Estimated by a model fitted to DFT

Compound & Space group & System & Functional & Result \\
\hline
HfO$_2$ (hafnia) & No. 29 & $\mathrm{Va_{Hf}}$-$\mathrm{Cu_{i}}$ associate & ML-HSE06 hybrid DFT & association energy ($\mathrm{Va_{Hf}}^{4-}$ + $\mathrm{Cu_{i}}^{+}$ ⇌ ($\mathrm{Va_{Hf}}$-$\mathrm{Cu_{i}}$)$^{3-}$, positive means attraction) 2.78 eV \\
3C-silicon carbide & - & In diffusing interstitially, q=+3 & ML-predicted HSE06 hybrid DFT & migration barrier 3.38 eV \\